At the ML-r2SCAN level, the (201) facet of In3Ir10Co5 (#123) shows a r²SCAN ΔE_ads(H) of -0.66 eV.

At the ML-r2SCAN level, the (20-1) surface of CuCr2Se4 (C2/m) shows a r²SCAN ΔE_ads(H) of 0.25 eV.